Rough figures, taken from calculations and perturbed at random

## HfO2 in P21/c, Mg migration by the vacancy mechanism, monoclinic, on Hf's site, paired with a vacancy of Hf, charge -6
approximate DFT (r2SCAN) results
remark: The guest and the vacancy have formal charges of one sign, so they may repel, and be kept together only by the definition
migration barrier (along [0 0 1]): 2.22 eV